Estimated by a model fitted to DFT

Formula; Space group; System; Theory; Result
HfZrO4; Pc; complex of Si on the Hf site and an O atom at an interstitial site, an ordered alloy; surrogate HSE06; charge-neutral pair binding energy 0.92 eV
α-Al2O3; -; C on O's site next to Cu on Al's site; estimated HSE06; defect-pair binding energy for C_O(+6) + Cu_Al(-1) → C_O–Cu_Al(+5) 3.91 eV
bixbyite Sc2O3; -; Ti occupying one Sc site immediately neighbouring Mg on the Sc sublattice; surrogate HSE06; fixed-charge binding energy (q = +1) 0.12 eV
β-Si3N4; -; Zn_Si-V_N complex; ML-HSE06; pair binding energy (Zn_Si(-2) + v_N(-1) → Zn_Si–v_N(-3)) -0.37 eV
zinc-blende ZnS; -; single F atom replacing S directly beside one Be atom in place of a host Zn atom; ML-HSE06; defect-pair binding energy for Be_Zn(0) + F_S(-1) → Be_Zn–F_S(-1) 0.36 eV
zinc-blende SiGe; F-43m; Na interstitial with Ga occupying one Si site as its nearest neighbour, an ordered alloy; estimated HSE06; binding energy (positive if they attract) (Fermi level at the conduction band's bottom) 0.44 eV
zircon, ZrSiO4; -; Te occupying one O site directly beside As substituting for Zr; ML-predicted HSE06; binding energy (positive if they attract) (As_Zr(+1) + Te_O(+4) → As_Zr–Te_O(+5)) -0.29 eV
rutile TiO2; -; substitutional sodium on the titanium sublattice paired with a chromium atom at an interstitial site; ML-estimated HSE06; binding energy (positive if they attract) (Na_Ti(-1) + Cr_i(+3) → Na_Ti–Cr_i(+2)) 0.63 eV
3C-SiC; F-43m; interstitial Be next to interstitial Fe; ML-predicted HSE06; binding energy, neutral complex from neutral partners 0.79 eV
monoclinic HfO2; -; complex of a Be_Hf substitution and substitutional La on the Hf sublattice; ML-HSE06; binding energy (positive if they attract) (Be_Hf(+1) + La_Hf(+1) → Be_Hf–La_Hf(+2)) 1.54 eV
alpha-quartz SiO2; -; single Ag atom replacing Si adjacent to one C atom in place of a host O atom; ML-HSE06; binding energy of the pair in charge state +1 7.93 eV
bulk hexagonal BN; -; Sn on B's site next to Ti on B's site; ML-predicted HSE06; binding energy, neutral complex from neutral partners 1.4 eV